# Output of a DFT surrogate for known or invented materials

We ran ML-r²SCAN+rVV10 on AuSr2 [P4/nmm] and found that its reflectance (650 nm) is 68.3 %.

When Nb4W3Zn [P4/mmm] is calculated with ML-r2SCAN, the reflectance (650 nm) is 62.7 %.